Estimates, from a fitted model

Columns: ML-estimated elastic stiffness constant C33 [GPa]; ML-estimated characteristic Debye temperature [K]
LiBMo2Ir 328 390
CsF$_4$IMgNi 45.1 243
I0.15Hg0.85Cl (I4/mmm) 51 114
Li$_{0.3}$Ta$_{0.98}$V$_{0.02}$S$_2$ 91 262
Li3NaCr2O8 90 423
Al$_{0.93}$Hf$_{0.0028}$Mg$_{0.035}$NZr$_{0.0322}$ 335 874
Mn2.86Sn1.14 155 282
GeIr$_3$ 478 276
Hf$_{0.9}$Sc$_{0.1}$ 168 233
hexagonal CGe (P6$_3$mc) 453 738
CaGd2SiF4 126 346